ML-r2SCAN gives BaAu3GaS4 (space group C2/c, no. 15) an electron Frohlich coupling of 1.4.

ML-HSE06 gives InVF6 (space group P-31c) an estimated least direct gap of 3.7 eV.

ML-r²SCAN+rVV10 gives rhombohedral RbLaS2 (10-14) covered by rhombohedral CdCN2 (11-20) an interface dipole of 0.4 eV.

ML-r2SCAN predicts that Mg4CdSe5 (space group P2, no. 3) (at T = 300 K) has a four phonon percent of heat carrying phonons scattering of 16.

ML-r2SCAN gives Ca2Ag2Si (space group Immm, no. 71) an interband ε2 (0.75 eV) of 20.

ML-r2SCAN predicts that Mo2Co5Cu (space group Amm2, no. 38) has a mean sound speed of 3.7 km/s.

ML-r2SCAN gives Tl2SrF4 (space group I4/mmm, no. 139) a distance to the next conduction band of 0.6 eV.

ML-r²SCAN + spin-orbit coupling gives H3AlO3 (space group P-1, no. 2) a conduction spin splitting coefficient α of 0.000 eV Å.